Estimates from a network trained on simulations for real and hypothetical materials (not first-principles results):

Compound, Symmetry, Method, Remark, Result
NbN(100) contact to monolayer MoSSe (S side down), -, ML-r²SCAN+rVV10 with HSE06 band edges, this method failed a lab check, electron barrier 0.3 eV
FrNiPO4, R-3, ML-r²SCAN+U, -, electron effective mass 15 m_e